Neural-network predictions for possibly hypothetical materials (not calculations).

[ML-r2SCAN] monoclinic Pd8Sc2Zn (C2/m): resistivity times mean free path along best axis = 16.0 ×10⁻¹⁶ Ω m²
[ML-r²SCAN+rVV10] hexagonal Rb6KSe4 (P63mc): resistivity times mean free path along best axis = 86 ×10⁻¹⁶ Ω m²
[ML-r2SCAN] Ce5Zn5Cu3Au2 (C2/m): resistivity times mean free path along best axis = 15.6 ×10⁻¹⁶ Ω m²
[ML-r2SCAN] monoclinic CuNi5AgSe4 (P2/m): resistivity times mean free path along best axis = 14.0 ×10⁻¹⁶ Ω m²
[ML-r2SCAN] orthorhombic MgNi6Pd5 (Immm): resistivity times mean free path along best axis = 8.7 ×10⁻¹⁶ Ω m²
[ML-r2SCAN] hexagonal Zr3Fe3CuGe2 (P-62m): resistivity times mean free path along best axis = 17.9 ×10⁻¹⁶ Ω m²
[ML-r2SCAN] rhombohedral Sc4Zr2CuGa (R-3m): resistivity times mean free path along best axis = 18.7 ×10⁻¹⁶ Ω m²
[ML-r²SCAN+rVV10] tetragonal La4Rh2Pb2Se (I4/mcm): resistivity times mean free path along best axis = 26.6 ×10⁻¹⁶ Ω m²
[ML-r2SCAN] tetragonal ZrCrCo6B2 (P4mm): resistivity times mean free path along best axis = 16.9 ×10⁻¹⁶ Ω m²
[ML-r2SCAN] monoclinic Pt7Si8 (P2/m): resistivity times mean free path along best axis = 15.6 ×10⁻¹⁶ Ω m²
[ML-r2SCAN] monoclinic ScCo3Si6Pt2 (C2/m): resistivity times mean free path along best axis = 13.5 ×10⁻¹⁶ Ω m²
[ML-r²SCAN+rVV10] hexagonal Y3Ga2BiTe3 (P-6m2): resistivity times mean free path along best axis = 81 ×10⁻¹⁶ Ω m²
[ML-r2SCAN] tetragonal SrTaNi2Al (I-4m2): resistivity times mean free path along best axis = 13.5 ×10⁻¹⁶ Ω m²
[ML-r2SCAN] SmCuCd (P4/mmm): resistivity times mean free path along best axis = 11.5 ×10⁻¹⁶ Ω m²
[ML-r2SCAN] monoclinic Ti16V4FeIr6 (Cm): resistivity times mean free path along best axis = 17.4 ×10⁻¹⁶ Ω m²
[ML-r2SCAN] triclinic Co4Rh3 (P-1): resistivity times mean free path along best axis = 7.7 ×10⁻¹⁶ Ω m²
[ML-r²SCAN+rVV10] orthorhombic ordered Hf0.75Ti0.25Bi (Pmmn): resistivity times mean free path along best axis = 11.5 ×10⁻¹⁶ Ω m²
[ML-r2SCAN] monoclinic Mg6Cu5Si (P2/m): resistivity times mean free path along best axis = 11.6 ×10⁻¹⁶ Ω m²
[ML-r2SCAN] CaLa3S8 (P4/m): resistivity times mean free path along best axis = 19.9 ×10⁻¹⁶ Ω m²
[ML-r2SCAN] MoPt2Ag (P4/mmm): resistivity times mean free path along best axis = 8.5 ×10⁻¹⁶ Ω m²
[ML-r2SCAN] orthorhombic La4CS2 (Cmmm): resistivity times mean free path along best axis = 20.7 ×10⁻¹⁶ Ω m²
[ML-r2SCAN] tetragonal MgGeB8Ir2 (P4mm): resistivity times mean free path along best axis = 23.5 ×10⁻¹⁶ Ω m²
[ML-r²SCAN+rVV10] LiCoTe2 (R-3m): resistivity times mean free path along best axis = 42.4 ×10⁻¹⁶ Ω m²
[ML-r2SCAN] Pd4AgCo2 (P1): resistivity times mean free path along best axis = 11.4 ×10⁻¹⁶ Ω m²